Compound & Symmetry & Case & Functional & Remark & Result \\
\hline
tetragonal MgNiGe & #129 & - & ML-r²SCAN & without LO-TO splitting & highest optical phonon frequency at Γ 272 cm⁻¹ \\
Ag2Cu2O2(SeO3) & P-1 & - & ML-r²SCAN+rVV10 & - & hole effective mass 4.0 m0 \\
orthorhombic TiV$_2$C & #63 & neutral carbon vacancy, at the C-rich extreme & ML-r²SCAN & - & defect formation enthalpy ΔH$_f$ 3.31 eV \\
cubic Zr$_4$BC$_3$ & #221 & neutral carbon vacancy, at the C-rich extreme & ML-r²SCAN & - & defect formation enthalpy ΔH$_f$ 1.20 eV \\
BaSrSm2Cr2Ru2O12 & P-3m1 & - & ML-r²SCAN & 4f levels left out & estimated energy gap 0.04 eV \\
LiPO3 & C2/c & - & ML-r²SCAN+U & - & modulus of elasticity in shear 32.3 GPa \\
TcSb/a-ZrO$_2$ interface & - & - & ML-r²SCAN & a learned potential made the glass & W$_{sep}$ (unrelaxed) 0.22 J m-2 \\
elpasolite Rb$_2$NaErF$_6$ & - & - & ML-r²SCAN & - & static relative permittivity 8.0 \\
triclinic SbAs$_8$ & #2 & - & ML-r²SCAN+rVV10 & - & modulus of elasticity in shear 15.7 GPa \\
amorphous ZrZnTaHfO$_x$ (Zr:Zn:Ta:Hf = 52:21:17:10) & - & - & ML-r²SCAN with HSE06's shift & a learned potential made the glass; this method failed a lab check & estimated Tauc optical gap 4.94 eV \\
YAg3P2S8 & Immm & (100) surface, from the bulk band edges & ML-r²SCAN & - & ionization potential (IP) 5.83 eV \\
amorphous Zr48Ta23Hf18P11 oxide & - & - & ML-r²SCAN+rVV10 & a learned potential made the glass & gravimetric density 6.36 g cm⁻³ \\
tetragonal KNaGa$_2$O$_4$ & #82 & neutral oxygen vacancy, at the O-rich extreme & ML-r²SCAN & - & defect formation enthalpy ΔH$_f$ 4.48 eV \\
trigonal ZnBe$_2$Te$_3$ & #164 & zinc vacancy, in the growth regime where the defect forms most readily & ML-r²SCAN+rVV10 with HSE06 band edges & further charges may be stable & energy of defect formation with the Fermi level at the gap centre -0.19 eV \\
amorphous HfTaLaSiO$_x$ (Hf:Ta:La:Si = 50:29:12:9) & - & - & ML-r²SCAN with HSE06's shift & a learned potential made the glass; this method failed a lab check & estimated Tauc optical gap 5.07 eV \\
α-strontium & - & dilute Mn solute & ML-r²SCAN & - & E$_{sol}$ relative to the pure solute element 0.96 eV \\
NaSbO$_3$–PbSnO$_3$ heterointerface, coherently strained to (001)-oriented La$_{0.5}$Y$_{0.5}$Ga$_{0.5}$Sc$_{0.5}$O$_3$ & - & - & an ML model of a dielectric-dependent hybrid + SOC & this method failed a lab check & barrier height for holes going from the first layer to the second layer -1.32 eV \\
tetragonal Zr$_5$Te$_4$ (100)/orthorhombic MoO$_3$ (100), coincidence cell 2 & - & - & ML-r²SCAN+rVV10 & this method failed a lab check & W$_{sep}$ 1.41 J m-2 \\
I-43m Pd16S7(110) on P4/nmm BaHfN2(001), fit 2 & - & - & ML-r²SCAN+rVV10 with HSE06 band edges & this method failed a lab check & n-SBH 1.35 eV \\
C3H3F3NRbO3S & Pnma & - & ML-r²SCAN+rVV10 & - & hole effective mass 14.1 m0 \\
ZrGa$_2$/3C-SiC (110) metal-semiconductor junction & - & - & ML-r²SCAN & - & specific interface energy γ$_i$ 2.29 J m-2 \\
NiCu4In & F-43m & neutral In vacancy, In-rich & ML-r²SCAN & - & defect formation enthalpy ΔH$_f$ 1.76 eV \\
rhombohedral Cu$_2$MnTeO$_6$ & #146 & - & ML-r²SCAN+U & - & modulus of elasticity in shear 48.1 GPa \\
Ni6PdSi & Fm-3m & - & ML-r²SCAN & - & modulus of elasticity in shear 88 GPa \\